Surrogate-model predictions

trigonal SrZn$_2$As$_2$ (10$\bar{1}$1)/orthorhombic In$_4$Se$_3$ (100) stack / surrogate r2SCAN+rVV10 / ideal work of separation (W$_{sep}$) 0.76 J m⁻²
cubic ZnTe (111)B/cubic GaSb (111)B stack / surrogate r2SCAN+rVV10 / ideal work of separation (W$_{sep}$) 0.6 J m⁻²
cubic ThN (100)/HfO$_2$ (001) [Pbca] stack / surrogate r2SCAN+rVV10 (remark: this method failed a lab check: work of separation) / ideal work of separation (W$_{sep}$) 2.66 J m⁻²
orthorhombic ScGe (001)/hexagonal YCu$_5$ (10$\bar{1}$0) stack / surrogate r2SCAN+rVV10 / ideal work of separation (W$_{sep}$) 2.42 J m⁻²
C2/m TaSb2(10-1) on Pm-3m TiIr3(100) / surrogate r2SCAN+rVV10 / ideal work of separation (W$_{sep}$) 3.08 J m⁻²
tetragonal NbP (001)/monoclinic TaS$_3$ (10$\bar{2}$) stack / surrogate r2SCAN+rVV10 / ideal work of separation (W$_{sep}$) 2.76 J m⁻²
tetragonal ZnSnP$_2$ (110)/orthorhombic InOF (100) stack / surrogate r2SCAN+rVV10 / ideal work of separation (W$_{sep}$) 1.35 J m⁻²
TaN (10$\bar{1}$1) [P$\bar{6}$2m]/hexagonal close-packed Lu (0001) stack / surrogate r2SCAN+rVV10 / ideal work of separation (W$_{sep}$) 3.83 J m⁻²
tetragonal TaO$_2$ (101)/hexagonal GaN (11$\bar{2}$0) stack / surrogate r2SCAN+rVV10 (remark: this method failed a lab check: work of separation) / ideal work of separation (W$_{sep}$) 2.53 J m⁻²
hexagonal Ti$_2$GaC (0001)/FeB-type ZrGe (001) stack / surrogate r2SCAN+rVV10 / ideal work of separation (W$_{sep}$) 3.61 J m⁻²
orthorhombic SrCaGe (100)/orthorhombic P (010) stack / surrogate r2SCAN+rVV10 / ideal work of separation (W$_{sep}$) 0.94 J m⁻²
hexagonal Nb$_3$S$_4$ (11$\bar{2}$0)/tetragonal CrO$_2$ (110) stack / surrogate r2SCAN+rVV10 / ideal work of separation (W$_{sep}$) 0.9 J m⁻²
orthorhombic Pd$_3$S (110)/face-centered cubic Au (110) stack / surrogate r2SCAN+rVV10 / ideal work of separation (W$_{sep}$) 2.44 J m⁻²
Pm-3m TlCl(100) on R-3c LaAlO3(01-12) / surrogate r2SCAN+rVV10 / ideal work of separation (W$_{sep}$) 1.08 J m⁻²
Pu2C3-type Y$_2$C$_3$ (100)/orthorhombic Sr$_3$As$_4$ (110) stack / surrogate r2SCAN+rVV10 (remark: this method failed a lab check: work of separation) / ideal work of separation (W$_{sep}$) 1.34 J m⁻²
W (110)/CuAl2-type Ta$_2$Si (112) interface / surrogate r2SCAN+rVV10 (remark: this method has passed no lab check, and failed one on pairs that react) / separation work 4.84 J m⁻²